formula & symmetry & system & functional & remark & formation energy with Fermi level in mid gap [eV] \\
\hline
AsErOZn & P4/nmm, no. 129 & O$_\text{As}$, under the most favorable growth conditions for the defect & ML-r2SCAN with HSE06 band edges & further charges may be stable & 2.14 \\